Surrogate-model predictions

| formula | space group | case | method | remark | result |
|---|---|---|---|---|---|
| β-Ga2O3 | C2/m | Ta on Ga's site next to interstitial Li | ML-predicted DFT-HSE06 | - | complex binding energy for (Ta_Ga-Li_i) (q = +2) formed from Ta_Ga (q = +1) + Li_i (q = +1) (> 0 is attractive) -0.35 eV |
| monoclinic hafnium(IV) oxide | #14 | C-Br pair (CO–BrO) | ML-DFT-HSE06 | shallow levels aren't counted | transition level (−/+) above E_v 3.02 eV |
| diamond cubic Si | Fd-3m | O on Si's site next to interstitial Na | surrogate DFT-HSE06 | - | complex binding energy for (O_Si-Na_i) (q = +1) formed from O_Si (q = 0) + Na_i (q = +1) (> 0 is attractive) 0.9 eV |
| InGaZnO4 | P2/m | As on O's site next to a vacancy of Zn, an ordered alloy | ML-DFT-HSE06 | shallow levels aren't counted | triple donor level (2+/3+) above E_v 1.58 eV |
| zinc-blende aluminium arsenide | #216 | As-vacancy-assisted migration of As-site I, singly negative | ML-predicted DFT-r2SCAN | - | migration barrier 3.02 eV |
| hexagonal germanium(IV) oxide | - | Si-Cd pair (SiGe–CdGe) | ML-predicted DFT-HSE06 | - | complex binding energy for (Cd_Ge-Si_Ge) (q = 0) formed from Cd_Ge (q = 0) + Si_Ge (q = 0) (> 0 is attractive) 0.47 eV |
| alpha-quartz SiO2 | P3221 | P on Si's site next to interstitial K | ML-estimated DFT-HSE06 | shallow levels aren't counted | transition level (0/2+) above E_v 4.36 eV |
| monoclinic zirconium(IV) oxide | - | F-Sn pair (F_i–Sn_Zr) | ML-predicted DFT-HSE06 | - | complex binding energy for E_F at midgap (> 0 is attractive) 0.09 eV |
| 4H-carborundum | #186 | vacancy-Au pair (VC–AuC) | estimated DFT-HSE06 | shallow levels aren't counted | donor level (0/+) above E_v 1.53 eV |
| bixbyite yttrium sesquioxide | #206 | Y-vacancy-assisted migration of Y-site Lu, triply negative | ML-DFT-HSE06 | - | migration barrier 2.78 eV |
| wurtzite aluminium nitride | #186 | Mo-Fe pair (MoAl–FeAl) | ML-estimated DFT-HSE06 | - | complex binding energy for E_F at the VBM (> 0 is attractive) -0.54 eV |
| ZnTe | F-43m | Br migration by the interstitial mechanism, zinc-blende, charge +1 | surrogate DFT-HSE06 | - | migration barrier 0.75 eV |
| diamond-cubic germanium | #227 | Ga-Cl pair (GaGe–ClGe) | estimated DFT-HSE06 | shallow levels aren't counted | double donor level (+/2+) above E_v 0.35 eV |
| β-trisilicon tetranitride | #176 | interstitial C diffusion, net charge 0 | estimated DFT-r2SCAN | - | migration barrier 1.1 eV |
| tetragonal strontium titanium trioxide | - | P-B pair (PO–BSr) | ML-estimated DFT-HSE06 | shallow levels aren't counted | transition level (2−/0) above E_v 3.28 eV |
| alpha-aluminum(III) oxide | - | Li-Fe pair (Li_i–Fe_Al) | estimated DFT-HSE06 | - | complex binding energy for neutral pair from neutral constituents (> 0 is attractive) 4.64 eV |
| 2H-WSe2 | P63/mmc | interstitial Co next to interstitial Li | surrogate DFT-HSE06 | shallow levels aren't counted | donor level (0/+) above E_v 1.36 eV |
| rutile (titanium(IV) oxide) | - | Ni-Ca pair (Ni_i–Ca_Ti) | estimated DFT-HSE06 | shallow levels aren't counted | acceptor level (−/0) above E_v 1.88 eV |
| zinc-blende gallium monophosphide | #216 | interstitial Si diffusion, doubly positive | estimated DFT-r2SCAN | - | migration barrier 1.24 eV |
| rock-salt magnesium monoxide | - | magnesium divacancy (VMg–VMg) | surrogate DFT-HSE06 | shallow levels aren't counted | triple acceptor level (3−/2−) above E_v 2.05 eV |
| zinc-blende GaAs | F-43m | Sc on Ga's site next to Si on As's site | ML-predicted DFT-HSE06 | - | complex binding energy for neutral pair from neutral constituents (> 0 is attractive) 0.04 eV |
| WS2 | P63/mmc | Zr migration by the interstitial mechanism, bulk 2H, charge +2 | ML-estimated DFT-r2SCAN | - | migration barrier 1.61 eV |
| wurtzite GaN | P63mc | F on N's site next to interstitial Cu | ML-estimated DFT-HSE06 | shallow levels aren't counted | transition level (+/3+) above E_v 1.63 eV |
| zircon-type hafnium(IV) silicate | - | vacancy-La pair (VHf–LaHf) | ML-DFT-HSE06 | shallow levels aren't counted | acceptor level (−/0) above E_v 1.31 eV |
| HfZrO4 (hafnium zirconate) | #7 | F-Si pair (F_i–Si_Hf), ordered mixed crystal | ML-predicted DFT-HSE06 | - | complex binding energy for (Si_Hf-F_i) (q = 0) formed from Si_Hf (q = 0) + F_i (q = 0) (> 0 is attractive) 0.82 eV |
| rutile tin(IV) oxide | #136 | Ni-Ni pair (Ni_i–Ni_Sn) | ML-estimated DFT-HSE06 | shallow levels aren't counted | double donor level (+/2+) above E_v 0.4 eV |
| sphalerite zinc monoselenide | - | Ga-Fe pair (GaZn–FeZn) | ML-predicted DFT-HSE06 | - | complex binding energy for (Fe_Zn-Ga_Zn) (q = +1) formed from Fe_Zn (q = 0) + Ga_Zn (q = +1) (> 0 is attractive) 0.13 eV |
| C-type scandium sesquioxide | - | C-As pair (C_i–As_O) | ML-estimated DFT-HSE06 | - | complex binding energy for E_F at midgap (> 0 is attractive) 2.23 eV |
| alpha-tin(II) oxide | - | Na-La pair (Na_i–La_Sn) | ML-estimated DFT-HSE06 | - | complex binding energy for (La_Sn-Na_i) (q = 0) formed from La_Sn (q = -1) + Na_i (q = +1) (> 0 is attractive) 0.4 eV |
| C (carbon) | #227 | Co-Se pair (Co_i–Se_C) | ML-predicted DFT-HSE06 | shallow levels aren't counted | double donor level (+/2+) above E_v 1.46 eV |
| bixbyite diindium trioxide | - | Na-Si pair (Na_i–Si_O) | surrogate DFT-HSE06 | shallow levels aren't counted | donor level (0/+) above E_v 2.12 eV |
| zinc-blende SiGe | #216 | O-K pair (O_i–K_i), ordered mixed crystal | ML-DFT-HSE06 | - | complex binding energy for (K_i-O_i) (q = +1) formed from K_i (q = +1) + O_i (q = 0) (> 0 is attractive) 0.35 eV |